To the reader: each result here is what a machine-learned model estimates the named functional would give, not a calculation or measurement. Some random noise has been added.

The estimated r2SCAN data give the solute segregation energy (energy with the dopant at its preferred interface site less that with it in the semiconductor) for interstitial Ag sitting between the Ti2AlN (MAX phase) film and the Si(001) surface (remark: an idealized interface) as -2.2 eV.
For interstitial C at the interface of Si(111) with an overlayer of Sr (fcc) (remark: an idealized interface), estimated r2SCAN gives the segregation energy per dopant atom as -2.2 eV.
Our estimated r2SCAN estimate of the segregation energy (dopant energy at the best interface site minus that inside the semiconductor) for an interstitial Na atom at the interface that Si(111) forms with CaGe2 (remark: an idealized interface) is -0.4 eV.
The predicted dopant segregation energy for the Co_i defect at the interface that Si(110) forms with Nb (remark: an idealized interface), using estimated r2SCAN, is -2.7 eV.
